Neural-network predictions for materials that may not exist (not calculations)

When Pd(001) on LaPO4(010) (monazite structure) is calculated with ML-r2SCAN+rVV10 (remark: this method failed a lab check), the ideal work of separation is 0.74 J/m2.

When the MoSi2(001)/Ag(001) interface is calculated with ML-r2SCAN+rVV10 (remark: this method failed a lab check), the ideal work of separation is 2.25 J/m2.

When the TiSi(210)/Pd(111) interface is calculated with ML-r2SCAN+rVV10 (remark: this method failed a lab check), the ideal work of separation is 4.26 J/m2.

We ran ML-r2SCAN+rVV10 on the Mo2N(101)/Ir(001) interface (remark: this method failed a lab check) and found that its ideal work of separation is 4.70 J/m2.

We ran ML-r2SCAN+rVV10 on the RuB2(110)/W(110) interface (remark: this method failed a lab check) and found that its ideal work of separation is 5.14 J/m2.

When the Al-ended LiAlO2(101)/Ti(0001) interface is calculated with ML-r2SCAN+rVV10 (remark: this method failed a lab check), the ideal work of separation is 2.69 J/m2.

When the V-ended VB2(0001)/Pt(001) interface is calculated with ML-r2SCAN+rVV10 (remark: this method failed a lab check), the ideal work of separation is 6.11 J/m2.

When La(001) on Ti-ended Ti5Si3(10−11) (Mn5Si3 structure) is calculated with ML-r2SCAN+rVV10 (remark: this method failed a lab check), the ideal work of separation is 2.56 J/m2.

We ran ML-r2SCAN+rVV10 on the MgF2(110)/Cu(001) interface (remark: this method failed a lab check) and found that its ideal work of separation is 0.60 J/m2.

We ran ML-r2SCAN+rVV10 on the La2SiO5(−101)/Al3Sc(111) interface (remark: this method failed a lab check) and found that its ideal work of separation is 1.03 J/m2.

When Ta(110) on Pt2Si(112) (ThH2 structure) is calculated with ML-r2SCAN+rVV10 (remark: this method failed a lab check), the ideal work of separation is 4.42 J/m2.

When the YTaO4(−111)/Ir(111) interface is calculated with ML-r2SCAN+rVV10 (remark: this method failed a lab check), the ideal work of separation is 1.18 J/m2.